| Crystal | Theory | Remark | Φ_m,eff [eV] |
|---|---|---|---|
| Re3Au on amorphous Al2O3 | ML-r²SCAN | a learned potential made the glass; this method failed a lab check | 4.55 |
| Cd3Al/a-ZrO2 stack | ML-r²SCAN | a learned potential made the glass; this method failed a lab check | 3.74 |